a NaTaO3/CaHfO3 heterostructure, coherently strained to (001)-oriented SrHf0.75Sn0.25O3 was studied in an ML model of a dielectric-dependent hybrid+SOC (remark: this method failed a lab check), where its VBM of NaTaO3 relative to CaHfO3 equals 0.4 eV.
Within ML-r2SCAN+rVV10 with HSE06 band edges, In on Cd's site in Mg2Cd3Se5 (space group I-4m2) (remark: further charges may be stable) is found to have a (+1/0) thermodynamic transition level above the valence band edge of 2.2 eV.
Within ML-r2SCAN+rVV10, the Pd(110)/ML BiOI contact is found to have a work of separation without relaxation of 1.1 J m⁻².
Mg(0001)/Sr4P2O(001), lattice match 3 was studied in ML-r2SCAN+rVV10 (remark: this method failed a lab check), where its work of interfacial separation equals 0.7 J m⁻².
Within ML-DFT-r2SCAN, a neutral missing gallium atom (v_Ga) in Ti2PtGa (space group I4/mmm) (Ga-rich) is found to have a formation enthalpy of 2.3 eV.
KNiH3 (space group P6_3/mmc) was studied in ML-DFT-r2SCAN, where its CBM effective mass equals 0.7 m0.
Na4LaSbO6 (space group C2) was studied in ML-DFT-r2SCAN, where its hole effective mass equals 8 m0.
Within ML-DFT-r2SCAN, amorphous 47.9TiO2-45.7GeO2-6.4Al2O3 (mol%) (remark: a learned potential made the glass) is found to have a static k value of 13.